ML estimates for known or invented materials (not first-principles results):

Q: What does ML-DFT (r2SCAN) give for In11 La5 Zn6 (No. 65)?
A: The V/N is 24.1 A^3/atom.

Q: What does ML-DFT (r2SCAN) give for Ba2 Co4 Os2 P5 (No. 139)?
A: The V/N is 17.0 A^3/atom.